Estimates, from a fitted model

ML-estimated phononic thermal conductivity [W/(m K)]:
CuZnSe2 | 5.5
Nd0.2O1.8Sb [I4/mmm] | 1.58
Tb0.34La0.66RhIn5 | 2.38
Li2RhAu | 7.3
Nb2Fe3 [I4/mmm] | 10.6
Sc0.85Zn0.15N | 9.0
GaSiS | 20.4
CoAgS2 | 8.8
Mn6AsP6 | 8.1
LuSn0.03Ge0.97 | 6.0